Approximate values from a learned model for known or invented materials (not simulated directly)

[ML-r2SCAN] Rh3Y on amorphous ZrO2 (remark: a learned potential made the glass): unrelaxed W_sep = 3.12 J/m2
[ML-r2SCAN] crystalline RhN/Al2O3 (remark: a learned potential made the glass): unrelaxed W_sep = 1.29 J/m2
[ML-r2SCAN] W3Cu/HfO2 (remark: a learned potential made the glass): unrelaxed W_sep = 2.38 J/m2
[ML-r2SCAN] crystalline TaYN2/HfO2 (remark: a learned potential made the glass): unrelaxed W_sep = 2.09 J/m2
[ML-r2SCAN] Al3Tl/HfO2 (remark: a learned potential made the glass): unrelaxed W_sep = 1.55 J/m2
[ML-r2SCAN] Tc3Ba/Al2O3 (remark: a learned potential made the glass): unrelaxed W_sep = 1.77 J/m2
[ML-r2SCAN] Au3Al/ZrO2, interfacial oxygen 2 nm⁻² (remark: a learned potential made the glass): unrelaxed W_sep = 2.93 J/m2
[ML-r2SCAN] AlZr/ZrO2 (remark: a learned potential made the glass): unrelaxed W_sep = 3.04 J/m2
[ML-r2SCAN] Ag3Rh/Al2O3 (remark: a learned potential made the glass): unrelaxed W_sep = 0.60 J/m2
[ML-r2SCAN] largely disordered HfRu on amorphous SiO2 (remark: a learned potential made the glass): unrelaxed W_sep = 2.96 J/m2
[ML-r2SCAN] crystalline VAlC2/Al2O3 (remark: a learned potential made the glass): unrelaxed W_sep = 2.39 J/m2
[ML-r2SCAN] HfNi/HfO2 (remark: a learned potential made the glass): unrelaxed W_sep = 3.53 J/m2
[ML-r2SCAN] crystalline NbTiC2/SiO2 (remark: a learned potential made the glass): unrelaxed W_sep = 0.77 J/m2
[ML-r2SCAN] crystalline NbTaC2/HfO2 (remark: a learned potential made the glass): unrelaxed W_sep = 1.80 J/m2
[ML-r2SCAN] CdHf/HfSiO4 (remark: a learned potential made the glass): unrelaxed W_sep = 0.92 J/m2
[ML-r2SCAN] Ni3Ca/HfO2 (remark: a learned potential made the glass): unrelaxed W_sep = 2.57 J/m2
[ML-r2SCAN] Bi3Cu/HfO2 (remark: a learned potential made the glass): unrelaxed W_sep = 0.20 J/m2
[ML-r2SCAN] Ta3In/ZrO2, interfacial oxygen 2 nm⁻² (remark: a learned potential made the glass): unrelaxed W_sep = 2.78 J/m2
[ML-r2SCAN] SrTi/HfO2 (remark: a learned potential made the glass): unrelaxed W_sep = 2.88 J/m2
[ML-r2SCAN] crystalline Nb3HfN4 on amorphous HfO2 with 4.5 O/nm² between them (remark: a learned potential made the glass): unrelaxed W_sep = 4.68 J/m2
[ML-r2SCAN] TaSi3/Al2O3 (remark: a learned potential made the glass): unrelaxed W_sep = 1.32 J/m2
[ML-r2SCAN] crystalline Ti3HfN4 on amorphous Al2O3 with 4.5 O/nm² between them (remark: a learned potential made the glass): unrelaxed W_sep = 4.09 J/m2
[ML-r2SCAN] CoPb/SiO2 (remark: a learned potential made the glass): unrelaxed W_sep = 0.04 J/m2
[ML-r2SCAN] Co3Ru/ZrO2 (remark: a learned potential made the glass): unrelaxed W_sep = 2.03 J/m2